# ML estimates for materials that may not exist (not simulated directly)

Calculations on C18H26K2N2O4Mo4 [P-1] with ML-r2SCAN+rVV10 yield a linear pressure coefficient of Eg of -23 meV/GPa.

With ML-r2SCAN+rVV10, we obtain for trigonal SSb4SnTe6 [P-3m1] a linear pressure coefficient of Eg of -129 meV/GPa.